Estimates, from a fitted model

# ML-estimated fundamental band gap [eV]; ML-estimated formation enthalpy [eV per atom]; ML-estimated thermal conductivity [W m⁻¹ K⁻¹]; ML-estimated bulk modulus [GPa]
Sm1.94Sn0.06GeI2: 0.44 -1.37 1.18 26.8
ZnBi2Se4: 0.79 -0.45 0.78 37.7
MoH₂C₂: 2.03 0.09 23.0 79
MgB₁.₇Rh₀.₃O₄: 3.62 -2.69 8.1 174
YIn₅NiS₁₀: 1.38 -0.91 1.27 65
RbDySiS₄: 3.55 -1.66 1.16 27.6
Ba₃BAs₃: 1.19 -0.95 1.20 30.1
ErV₂AlO₈: 3.28 -2.98 4.36 137
NaNd₀.₉₅Pr₀.₀₅Ga₄Se₈: 2.44 -1.10 0.75 37.9
Li0.98K0.02EuH3: 1.52 -0.62 5.3 42.2
La2SnO5: 4.32 -3.17 3.28 122
BaSiSe₃: 2.83 -1.40 0.76 28.1
La₂.₈Pr₀.₂CoAlS₇: 1.70 -1.94 1.18 62
Ag₂In₂Ge₀.₉₄Si₀.₀₆Te₆: 0.86 -0.25 0.62 29.3
SrV₃O₆.₉₈S₀.₀₂: 1.94 -2.75 3.23 33.6
Sc₂MoO₆: 3.30 -3.04 5.8 168
Ag₂SrSnS₄: 1.59 -0.86 0.63 40.4
AgGa3S2P2: 2.04 -0.58 1.85 73
RbCa₀.₉₉Tm₀.₀₁Cl₃: 7.84 -2.62 1.48 23.7
KTaS₂.₉₇Se₀.₀₃: 1.11 -1.26 1.14 34.7
KBGe₂S₆: 3.27 -0.72 1.19 24.7
TlIn₃Te₃: 0.63 -0.34 0.494 24.8
Ba2ZnTeO2.4S3.6: 2.39 -1.58 1.13 42.1
YS₀.₇Se₀.₃BO₂: 3.50 -2.79 3.48 65
RhB₀.₂Sm₀.₈O₃: 1.75 -2.37 3.56 192
Ni₃WO₆: 2.82 -1.65 5.2 180
Ti0.09V1.91O3: 0.45 -2.58 5.4 191
RbCa₂CeO₄: 3.52 -3.15 2.59 84
La2SI2O11: 4.76 -1.96 1.22 57
SrYCuS₃: 2.55 -1.93 1.68 62
VSnIr: 0.85 -0.41 10.0 158
ZnCd₃HgSe₂Cl₅: 2.64 -1.04 0.57 30.8